Surrogate-model predictions

* Ag2BaGeS4 (100) on InSe (0001) (P6_3/mmc): ML-r2SCAN+rVV10 ideal work of separation (W_sep) 0.3 J/m²
* Pm (0001) on ScAl3 (111): ML-r2SCAN+rVV10 ideal work of separation (W_sep) 2.3 J/m²
* LaCd (100) on ZnSe (110): ML-r2SCAN+rVV10 (remark: this method failed a lab check: work of separation) ideal work of separation (W_sep) 1.7 J/m²
* Pd (110) on Mg2Si (110): ML-r2SCAN+rVV10 (remark: this method failed a lab check: work of separation) ideal work of separation (W_sep) 3.7 J/m²
* Ti3SiC2 (0001) on cubic CdS (111)A: ML-r2SCAN+rVV10 (remark: this method failed a lab check: work of separation) ideal work of separation (W_sep) 3.6 J/m²
* Fm-3m NbC(100) on P42/mnm IrO2(110): ML-r2SCAN+rVV10 ideal work of separation (W_sep) 2.5 J/m²
* Zr2Si (101) on Nb3B2 (110): ML-r2SCAN+rVV10 ideal work of separation (W_sep) 4.6 J/m²
* cubic LaAlO3 (100) on CoAsS (010): ML-r2SCAN+rVV10 ideal work of separation (W_sep) 1.2 J/m²
* Ca (001) on top of S-terminated Ti2SC (0001): ML-r2SCAN+rVV10 (remark: this method has passed no lab check, and failed one on pairs that react) separation work 2.7 J/m²
* PaN (100) on YCu5 (0001): ML-r2SCAN+rVV10 ideal work of separation (W_sep) 2.2 J/m²
* TaSb2 (001) on Sn (101): ML-r2SCAN+rVV10 ideal work of separation (W_sep) 1.9 J/m²
* Nb3B2 (100) on Y2Si2O7 (110): ML-r2SCAN+rVV10 (remark: this method failed a lab check: work of separation) ideal work of separation (W_sep) 1.8 J/m²